{"compound": "Mg3B2N4", "space_group": "R-3m", "system": "neutral N vacancy, N-rich", "method": "ML-r2SCAN", "energy of formation [eV]": 4.35}
{"compound": "Nb7Ge", "space_group": "Cmcm", "system": "neutral germanium vacancy, Ge-rich chemical potentials", "method": "ML-r2SCAN", "energy of formation [eV]": 3.43}